Machine-learning estimates, not calculations

Crystal & Theory & Remark & Result \\
\hline
C2/m Ni3Sn4(001) on Fd-3m LaMg2(100) & ML-r²SCAN+rVV10 & - & work of separation (WoS) 2.1 J/m² \\
rhombohedral BiAlO₃(11-20)/orthorhombic Na₂PtO₂(001) stack & ML-r²SCAN+rVV10 & - & work of separation (WoS) 1.2 J/m² \\
I-42m Ag2ZnSnS4(001) on Fm-3m LiCl(100) & ML-r²SCAN+rVV10 & - & work of separation (WoS) 0.3 J/m² \\
cubic Mo(110)/orthorhombic Ta₃N₅(110) stack & ML-r²SCAN+rVV10 & this method failed a lab check: work of separation & work of separation (WoS) 2.9 J/m² \\
cubic Ta(110)/hexagonal CdSe(10-10) stack & ML-r²SCAN+rVV10 & this method failed a lab check: work of separation & work of separation (WoS) 1.9 J/m² \\
Na(110) on top of WB(112) & ML-r²SCAN+rVV10 & this method has passed no lab check, and failed one on pairs that react & interfacial cleavage energy 1.5 J/m² \\
cubic Pt(100)/rhombohedral RbHoO₂(10-11) stack & ML-r²SCAN+rVV10 & this method failed a lab check: work of separation & work of separation (WoS) 0.8 J/m² \\
orthorhombic CaZrO₃(010)/orthorhombic BaTiO₃(010) stack & ML-r²SCAN+rVV10 & - & work of separation (WoS) 1.4 J/m² \\
orthorhombic Ag₃Sn(100)/tetragonal OsAl₂(001) stack & ML-r²SCAN+rVV10 & this method failed a lab check: work of separation & work of separation (WoS) 2.2 J/m² \\
tetragonal RbN₃(101)/orthorhombic ZnCl₂(110) stack & ML-r²SCAN+rVV10 & - & work of separation (WoS) 0.7 J/m² \\
hexagonal RhTe(10-10)/hexagonal NiSb(0001) stack & ML-r²SCAN+rVV10 & - & work of separation (WoS) 1.8 J/m² \\
Fd-3m LiZn(111) on F-43m GaSb(111)A & ML-r²SCAN+rVV10 & this method failed a lab check: work of separation & work of separation (WoS) 1.4 J/m² \\
Pm-3m TiIr3(100) on P-6m2 WC(10-11) & ML-r²SCAN+rVV10 & - & work of separation (WoS) 5.4 J/m² \\
cubic LaSn₃(110)/monoclinic Nb₂Se(001) stack & ML-r²SCAN+rVV10 & - & work of separation (WoS) 1 J/m² \\
hexagonal LaCu₂(10-10)/TiO₂(101) [I4₁/amd] stack & ML-r²SCAN+rVV10 & this method failed a lab check: work of separation & work of separation (WoS) 1.7 J/m² \\
cubic SrTl(110)/rhombohedral CrBr₃(0001) stack & ML-r²SCAN+rVV10 & this method failed a lab check: work of separation & work of separation (WoS) 0.5 J/m² \\
orthorhombic W₂C(010)/tetragonal Sr₂ZnN₂(110) stack & ML-r²SCAN+rVV10 & this method failed a lab check: work of separation & work of separation (WoS) 3.2 J/m² \\
tetragonal Ba₂SnO₄(001)/tetragonal Th₂N₂Te(103) stack & ML-r²SCAN+rVV10 & - & work of separation (WoS) 0.8 J/m² \\
Al(001) on top of B-terminated MoB₂(0001) & ML-r²SCAN+rVV10 & this method has passed no lab check, and failed one on pairs that react & interfacial cleavage energy 2.7 J/m² \\
Al(001) on top of MoSi₂(101) & ML-r²SCAN+rVV10 & this method has passed no lab check, and failed one on pairs that react & interfacial cleavage energy 2.7 J/m² \\
tetragonal Nb₅Ge₃(110)/hexagonal V₂GaC(0001) stack & ML-r²SCAN+rVV10 & - & work of separation (WoS) 4.9 J/m² \\
cubic Au(110)/rhombohedral SrZrN₂(10-14) stack & ML-r²SCAN+rVV10 & this method failed a lab check: work of separation & work of separation (WoS) 1.5 J/m² \\
Fm-3m MgSe(100) on P63/mmc WSe2(0001) & ML-r²SCAN+rVV10 & - & work of separation (WoS) 0.3 J/m² \\
cubic SrN₂O₆(110)/orthorhombic CaTiO₃(100) stack & ML-r²SCAN+rVV10 & - & work of separation (WoS) 0.6 J/m² \\